Estimates, from a fitted model

For each compound: ML-estimated energy of formation [eV/at.]; ML-estimated volume modulus [gigapascals]; ML-estimated volume per atom [Å^3]
Cs2As12Br8O21: -1.30 17.6 20
IrS (Fm3̄m): -0.27 202 14.9
CoAs₂.₆₂₈O₀.₂₉₂: -0.36 141 16.1
Sr3(AsSe4)(AsO4): -1.82 42.1 21
Tm₂Pb₂S₅: -1.49 55 24
Li₆Mn₃Sn₃MoSe₁₄: -0.84 34.6 25
CoGa₂F₉: -2.67 39.3 11.9
BeAs₂S₆: -0.33 16.6 23
TlZnBr₃: -1.06 16.1 31
WSe₃: -0.35 32.4 23
HfNiBr₆: -1.29 14.5 28
Cu₂Se₅ (Pnma): -0.09 45.2 22
Y₂GeTe₄: -1.15 41.1 31
GdRu3: -0.11 173 16.8
SnTe₂ (P2₁/c): -0.20 25.0 32
AsOF₃: -1.97 14.4 14.1